Estimates, from a fitted model

Table. ML-estimated band gap energy [eV].
Sc2Ti2O7: 3.5
PdCSe [Pbcn]: 1.5
Na2Cs2Zn2As4Si: 1.4
CsBi3(ClO2)2: 3.2
SmGaO3: 4.9
KRbIn2SiS6 [Cc]: 3.2
SrInSe3: 2.0
Sr0.5La0.5B6: 1.0
Ti0.9La0.1O2: 3.2
In3AgTe2P2: 0.73
LaV0.75P0.25O4: 3.5
SrFeW3O8: 0.9
Fe0.09Cu2.91KCd2O6 [C2/c]: 1.5
Zn0.04Cd0.96S: 2.5
BiSeO3: 3.3
CsMgAs: 1.3
KCeTe2: 2.0
Ba2NdPO6: 5.4
K3LaBr6: 5.2
Li0.99Na0.01NiO2: 0.42
Zn2WO4: 1.9
CdBiIO2: 2.6
K6BeAl2CdTe8: 2.6
C2.85B0.15S4: 2.5
Eu2MnSn2S6O [P-42_1m]: 2.0
CaHg2N2: 1.1
Cs3Bi0.47Sb1.53Br9: 2.4
Na3YSi2.94Ge0.06O9: 6.3
Cs4SnSe4: 2.5
Sr1.84Ca0.08O0.78N0.3 [Pn-3m]: 1.2
Zn0.9301Cd0.0699Te: 2.2
Ce3Mn2Cu3S13: 1.0